Estimates for ideal, clean interfaces

ML-r2SCAN+rVV10 run on orthorhombic CaCl2(100) on tetragonal CuInS2(110) finished: separation work = 0.34 J m-2
ML-r2SCAN+rVV10 run on hexagonal ThNi2(0001) on monoclinic Ni3Sn4(001) finished: separation work = 3.4 J m-2
ML-r2SCAN+rVV10 run on hexagonal YbSi2(10-11) on tetragonal NbAs(101) finished: separation work = 2.22 J m-2
ML-r2SCAN+rVV10 run on P42/mnm TaO2(100) on P63mc InN(10-10) (remark: this method failed a lab check: work of separation) finished: separation work = 1.72 J m-2